Learned estimates of DFT results:

Compound	Symmetry	Case	Theory	Result
Fe5Ag2Sb4	R32	-	ML-DFT (r2SCAN)	FM stabilisation energy against the most favourable competing order -1 meV per magnetic atom
KIO4	I41/a	(101) surface, from the bulk band edges	ML-DFT (r2SCAN)	EA 4.2 eV
La₅Bi₂Sb₂	I4mm	-	ML-r2SCAN+rVV10	N(EF) 0.8 per eV per atom
PrNbO₄(221̄) (C2/c)/Lu₂O₃(110) (Ia3̄) stack	-	-	ML-r2SCAN+rVV10	interface dipole potential 1.3 eV
Tm2S3	R-3c	-	ML-r2SCAN+rVV10	density 6.0 g/cc
Ag3V2O7	Imma	-	ML-DFT (r2SCAN)	density-of-states mass of conduction electrons 5 m₀
Hf₃Pd₂Zr	P4/mmm	-	ML-DFT (r2SCAN)	66 component of the elastic stiffness tensor in Voigt notation 49 GPa
Nd₄Lu₂Zr₆Se₆O₁₅	I4/mmm	-	ML-DFT (r2SCAN)	effective longitudinal optical phonon frequency 51 meV